Surrogate-model predictions

Formula; Theory; Remark; Interfacial work of separation [J/m²]
cubic cesium hexachlorostannate (111) on a tetragonal Ba₄As₂O(001) substrate; ML-estimated r2SCAN+rVV10; -; 0.77
tetragonal V₈N(110) on an orthorhombic FeAl₃Si₂(001) substrate; ML-estimated r2SCAN+rVV10; -; 4.45
Im-3m Mo(111) on Pm-3m ScPt3(100); ML-estimated r2SCAN+rVV10; -; 4.46
fcc rhodium(111) on a bcc niobium(100) substrate; ML-estimated r2SCAN+rVV10; -; 5.26
cubic SrPd₂(111) on a tetragonal Hf₂Ge(112) substrate; ML-estimated r2SCAN+rVV10; -; 3.04
hexagonal Nb₃S₄(10-10) on an antifluorite diiridium phosphide (110) substrate; ML-estimated r2SCAN+rVV10; -; 2.14
L10 platinum manganese (101) on an orthorhombic palladium tetrafluoride (010) substrate; ML-estimated r2SCAN+rVV10; this method failed a lab check: work of separation; 4.17
TiAl(101) on Ta2O5(100) (B-type pentoxide structure); ML-estimated r2SCAN+rVV10; this method failed a lab check: a work of adhesion's change between two substrates; 1.73
cubic TbHg(111) on a hexagonal aluminum nitride (10-10) substrate; ML-estimated r2SCAN+rVV10; this method failed a lab check: work of separation; 2.23
α-V₂C(010) on a bcc lithium(100) substrate; ML-estimated r2SCAN+rVV10; -; 2.33
cubic PtAl(100) on a fcc platinum(110) substrate; ML-estimated r2SCAN+rVV10; -; 3.77
P63/mmc Pt2B(0001) on Pnma GdAlO3(110); ML-estimated r2SCAN+rVV10; this method failed a lab check: work of separation; 1.48
fcc aluminum(100) on an antifluorite diiridium phosphide (111) substrate; ML-estimated r2SCAN+rVV10; -; 3.83
tetragonal Ba₂ZnN₂(001) on a kesterite Cu₂ZnGeTe₄(001) substrate; ML-estimated r2SCAN+rVV10; -; 1.54
tetragonal pentatungsten trisilicide (101) on a tetragonal titanium aluminide (101) substrate; ML-estimated r2SCAN+rVV10; -; 4.2
P42/mnm RuO2(100) on I-42m Cu2CdGeTe4(103); ML-estimated r2SCAN+rVV10; this method failed a lab check: work of separation; 0.79
tetragonal VNi₃(101) on a rhombohedral KDyS₂(0001) substrate; ML-estimated r2SCAN+rVV10; this method failed a lab check: work of separation; 0.55
hexagonal beryllium oxide (10-10) on a pyrite-type ruthenium ditelluride (111) substrate; ML-estimated r2SCAN+rVV10; -; 0.38
cubic LaRh₂(111) on a fcc platinum(111) substrate; ML-estimated r2SCAN+rVV10; -; 3.77
cubic ZrRu(100) on a rock-salt cadmium oxide (100) substrate; ML-estimated r2SCAN+rVV10; this method failed a lab check: work of separation; 3.64
orthorhombic InGaN₂(100) [wurtzite (11-20)] on a cubic germanium(110) substrate; ML-estimated r2SCAN+rVV10; -; 1.73
fcc copper(110) on an α-V₂C(110) substrate; ML-estimated r2SCAN+rVV10; -; 4.47
orthorhombic cobalt monoboride (210) on a tetragonal niobium arsenide (001) substrate; ML-estimated r2SCAN+rVV10; -; 4.6
orthorhombic calcium zirconate (010) on a tetragonal zinc gallium selenide (100) substrate; ML-estimated r2SCAN+rVV10; -; 0.49